To the reader: each result here is what a machine-learned model estimates the named functional would give, not a calculation or measurement. Some random noise has been added.

Q: What is the surrogate HSE06 pairwise binding energy for a defect pair in MgO (Fm-3m) with Zn at an interstitial site next to interstitial Cl (remark: all defects neutral)? A: 7.08 eV.
Surrogate HSE06 predicts the defect-pair binding energy for interstitial O in the first coordination shell of the Cl_O substitutional defect in Al2O3 (R-3c) (remark: all defects neutral) to be 3.25 eV.
With the surrogate HSE06 functional, the binding energy (neutral pair relative to its separate neutral parts, positive if bound) for Zr occupying one Sc site next to Te on the O sublattice in Sc2O3 (Ia-3) works out to -0.39 eV.
For the Mo_Zn substitutional defect as a nearest neighbour of Cd on the Zn sublattice in zinc-blende ZnTe, the surrogate HSE06 neutral-pair binding energy is 0.68 eV.
We report the surrogate HSE06 pair dissociation energy (energy needed to split the neutral pair into isolated neutral defects) for the first-neighbour pair formed by an adsorbed H atom and Cl at a site normally held by Se in monolayer WSe2 as about 0.1 eV.
Result for the nearest-neighbour pair of the F_i defect and As substituting for O in SnO, surrogate HSE06 level, pair dissociation energy (energy needed to split the neutral pair into isolated neutral defects): about 0.5 eV.
The surrogate HSE06 data give the pair binding energy (energy of the isolated neutral defects minus that of the neutral pair) for interstitial Zr and a single As atom replacing O on neighbouring sites in HfSiO4 (I41/amd) as 5.4 eV.
System: ZnO (P63mc) containing an extra Ag atom between lattice sites and Br at a site normally held by O as nearest neighbours; functional: surrogate HSE06; binding energy (cost of moving the two defects far apart, all species neutral): -0.58 eV.
For a pair of adjacent defects in In0.5Ga0.5As, with In and Ga in alternate (001) planes (the real alloy is mostly random) comprising substitutional Pd on the Ga site and the C-on-As substitution, we find the surrogate HSE06 neutral-pair binding energy (positive when the pair is more stable than its separate neutral parts) to be -0.2 eV.
In surrogate HSE06, the neutral-pair binding energy associated with a single Pd interstitial next to a single Te atom replacing O in monoclinic ZrO2 is about 0.6 eV.
Surrogate HSE06 predicts the binding energy (neutral pair relative to its separate neutral parts, positive if bound) for the first-neighbour pair formed by the Zr interstitial and Zn at an interstitial site in C (Fd-3m) to be 5.1 eV.
If you need the binding energy (drop in energy from two distant neutral defects to one neutral pair) for substitutional Ru on the Ga site immediately neighbouring an interstitial Zn atom in zinc-blende GaAs, surrogate HSE06 gives 1.00 eV.
Result for an interstitial Au atom and a single Mo atom replacing Hf on neighbouring sites in HfSiO4 (I41/amd), surrogate HSE06 level, pairing energy (isolated neutral defects minus neutral pair, positive if bound): 1.10 eV.
The predicted binding energy (cost of moving the two defects far apart, all species neutral) for a pair of adjacent defects in Si3N4 comprising a vacancy left by a missing N atom and the As-on-Si substitution, using surrogate HSE06, is 2.4 eV.
Density functional theory with surrogate HSE06 puts the neutral-pair binding energy for the W vacancy and a single N atom replacing S on neighbouring sites in monolayer WS2 at about 0.56 eV.
If surrogate HSE06 is used for the Al_Si substitutional defect in the first coordination shell of Fe at an interstitial site in Si3N4 (P63/m), the resulting binding energy (cost of moving the two defects far apart, all species neutral) is 5.1 eV.
For a system consisting of the Hf_i defect adjacent to one C atom in an interstitial position in bulk 2H-MoS2 (remark: all defects neutral), the surrogate HSE06 defect-pair binding energy is about 0.2 eV.
